A fitted model's guesses for real and hypothetical materials (not simulated directly).

PbZr0.25Ti0.75O3/PbZrO3 interface on NaNbO3(001) by an ML model of a dielectric-dependent hybrid + SOC (remark: this method failed a lab check) => VBM of PbZr0.25Ti0.75O3 relative to PbZrO3 0.18 eV
BiGaO3/LaAl0.75Y0.25O3 on LSAT(001) by an ML model of a dielectric-dependent hybrid + SOC (remark: this method failed a lab check) => VBM of BiGaO3 relative to LaAl0.75Y0.25O3 1.02 eV
β-Al1.25Ga0.75O3/β-Al0.25In0.25Ga1.5O3 on β-Al0.75Ga1.25O3(001) by an ML model of a dielectric-dependent hybrid + SOC (remark: this method failed a lab check) => VBM of β-Al1.25Ga0.75O3 relative to β-Al0.25In0.25Ga1.5O3 -0.26 eV
Y0.5Bi0.5Sc0.75Lu0.25O3/KNbO3 interface on Ba0.5Pb0.5TiO3(001) by an ML model of a dielectric-dependent hybrid + SOC (remark: this method failed a lab check) => VBM of Y0.5Bi0.5Sc0.75Lu0.25O3 relative to KNbO3 0.94 eV
β-(Al0.75Ga0.25)2O3/β-Ga2O3 interface on β-Al0.25Ga1.75O3(−201) by an ML model of a dielectric-dependent hybrid + SOC (remark: this method failed a lab check) => VBM of β-Al1.5Ga0.5O3 relative to β-Ga2O3 -0.36 eV
AgSbO3/CaSnO3 interface on SrTiO3(001) by an ML model of a dielectric-dependent hybrid + SOC (remark: this method failed a lab check) => VBM of AgSbO3 relative to CaSnO3 1.39 eV
LaGaO3/LaAlO3 on KTa0.75Nb0.25O3(001) by an ML model of a dielectric-dependent hybrid + SOC (remark: this method failed a lab check) => VBM of LaGaO3 relative to LaAlO3 -0.11 eV
β-Al1.25In0.25Ga0.5O3/β-(In0.25Ga0.75)2O3 interface on β-Ga2O3(010) by an ML model of a dielectric-dependent hybrid + SOC (remark: this method failed a lab check) => VBM of β-Al1.25In0.25Ga0.5O3 relative to β-In0.5Ga1.5O3 -0.18 eV
Sr0.5Pb0.5TiO3/BaSn0.5Ti0.5O3 on SrGeO3(001) by an ML model of a dielectric-dependent hybrid + SOC (remark: this method failed a lab check) => VBM of Sr0.5Pb0.5TiO3 relative to BaSn0.5Ti0.5O3 1.47 eV
PbTiO3/CaZrO3 interface on Ba0.5Pb0.5TiO3(001) by an ML model of a dielectric-dependent hybrid + SOC (remark: this method failed a lab check) => VBM of PbTiO3 relative to CaZrO3 1.50 eV
BaSnO3/Sr0.5Pb0.5HfO3 interface on SrTiO3(001) by an ML model of a dielectric-dependent hybrid + SOC (remark: this method failed a lab check) => VBM of BaSnO3 relative to Sr0.5Pb0.5HfO3 -1.58 eV
LaSc0.25Lu0.75O3/BaZr0.5Ge0.5O3 interface on KNbO3(001) by an ML model of a dielectric-dependent hybrid + SOC (remark: this method failed a lab check) => VBM of LaSc0.25Lu0.75O3 relative to BaZr0.5Ge0.5O3 0.77 eV